Surrogate-model predictions

crystal, functional, remark, result
tetragonal CuBSe2(110)/orthorhombic antiperovskite Sr3SiO(100) stack, estimated r2SCAN+rVV10, -, interface separation energy 1.25 J/m^2
cubic neodymium monoselenide (100)/tetragonal tungsten monoboride (001) stack, estimated r2SCAN+rVV10, -, interface separation energy 2.15 J/m^2
vanadium(110)/vanadium nitride (001) (rock salt type) interface, estimated r2SCAN+rVV10, "this method has passed no lab check, and failed one on pairs that react", work of interfacial separation per unit area 3.96 J/m^2
Pnma Nb2C(201) on P4/mmm PdHg(101), estimated r2SCAN+rVV10, -, interface separation energy 3.03 J/m^2
fcc rhodium(111)/tetragonal Ti5Si4(001) stack, estimated r2SCAN+rVV10, -, interface separation energy 4.91 J/m^2
cubic dysprosium dihydride (111)/trigonal silica(10-10) stack, estimated r2SCAN+rVV10, this method failed a lab check: work of separation, interface separation energy 2.73 J/m^2
hexagonal molybdenum mononitride (10-10)/cubic zinc gallate (100) stack, estimated r2SCAN+rVV10, this method failed a lab check: work of separation, interface separation energy 2.42 J/m^2
cubic ytterbium(100)/cubic titanium nitride (100) stack, estimated r2SCAN+rVV10, -, interface separation energy 1.39 J/m^2
fcc nickel(100)/cubic scandium monoselenide (100) stack, estimated r2SCAN+rVV10, -, interface separation energy 2.47 J/m^2
tetragonal CuMnAs(100)/L12 VRh3(100) stack, estimated r2SCAN+rVV10, -, interface separation energy 3.82 J/m^2
rhombohedral SrSn2As2(0001)/trigonal GST(0001) stack, estimated r2SCAN+rVV10, this method failed a lab check: work of separation, interface separation energy 0.43 J/m^2
P63/mmc Ru(0001) on P-3m1 Ag2F(10-10), estimated r2SCAN+rVV10, -, interface separation energy 1.93 J/m^2
orthorhombic Sr3GeO(100)/cubic scandium fluoride (110) stack, estimated r2SCAN+rVV10, -, interface separation energy 0.76 J/m^2
bcc niobium(110)/trirutile magnesium bismuthate (100) stack, estimated r2SCAN+rVV10, this method failed a lab check: work of separation, interface separation energy 6.09 J/m^2
cubic zinc sulfide (110)/tetragonal copper zinc germanium sulfide (110) stack, estimated r2SCAN+rVV10, -, interface separation energy 0.74 J/m^2
perovskite Ti3AlC(100)/orthorhombic Ba2PdF6(100) stack, estimated r2SCAN+rVV10, this method failed a lab check: work of separation, interface separation energy 1.94 J/m^2
monoclinic molybdenum dioxide (10-1)/fcc gold(111) stack, estimated r2SCAN+rVV10, -, interface separation energy 0.64 J/m^2
tetragonal Y2BiO2(001)/fcc aluminum(111) stack, estimated r2SCAN+rVV10, -, interface separation energy 2.13 J/m^2
Fm-3m Co(111) on P63/mmc VP(10-10), estimated r2SCAN+rVV10, -, interface separation energy 3.34 J/m^2
P-3m1 Ni2In3(01-11) on Fddd BaAu2P4(001), estimated r2SCAN+rVV10, this method failed a lab check: work of separation, interface separation energy 1.62 J/m^2
yttrium(0001)/gallium nitride (11−20) (wurtzite type) interface, estimated r2SCAN+rVV10, this method failed its lab check, work of interfacial separation per unit area 2.86 J/m^2
Pnma IrSi(011) on R-3m RbHoS2(0001), estimated r2SCAN+rVV10, this method failed a lab check: work of separation, interface separation energy 0.32 J/m^2
rock-salt terbium nitride (100)/cubic rubidium oxide (111) stack, estimated r2SCAN+rVV10, -, interface separation energy 0.43 J/m^2
I-42d CdSnAs2(110) on Fm-3m GeTe(110), estimated r2SCAN+rVV10, -, interface separation energy 0.75 J/m^2